Surrogate-model predictions

C_N-Sr_Ga in GaN (gallium(III) nitride) was studied in estimated hybrid DFT (HSE06), where its association energy ((C_N–Sr_Ga)⁺² from C_N⁺¹ + Sr_Ga⁺¹, > 0 is attractive) equals 2.09 eV. As on C's site next to As on Si's site in 4H-SiC [P63mc] was studied in ML-estimated hybrid DFT (HSE06), where its association energy (Fermi energy at mid-gap, > 0 is attractive) equals -0.53 eV. Within ML-estimated hybrid DFT (HSE06), a defect pair of substitutional phosphorus on the oxygen site and interstitial vanadium in o-hafnia [Pca2₁] (remark: shallow levels aren't counted) is found to have a (−1/−2) defect level above the top of the valence band of 5.03 eV. Within ML-predicted DFT (r2SCAN), vacancy-assisted diffusion of substitutional tellurium on oxygen sites in tetragonal zirconium dioxide [P4₂/nmc] (neutral) is found to have a migration barrier of 3.27 eV. Vacancy-assisted diffusion of substitutional iron on silicon sites in Si (silicon) (+1 charge state) was studied in ML-predicted DFT (r2SCAN), where its migration barrier equals 1.31 eV. Within estimated hybrid DFT (HSE06), C on O's site next to interstitial Cu in rutile GeO2 [P42/mnm] (remark: shallow levels aren't counted) is found to have a (+1/0) defect level above the top of the valence band of 2.14 eV. Within estimated DFT (r2SCAN), nickel diffusing interstitially in AlN (aluminum nitride) (+1 charge state) is found to have a migration barrier of 1.01 eV. A defect pair of a nitrogen vacancy and interstitial vanadium in cubic BN (boron nitride) [F4̄3m] was studied in ML-hybrid DFT (HSE06), where its association energy (neutral defects, > 0 is attractive) equals 5.17 eV.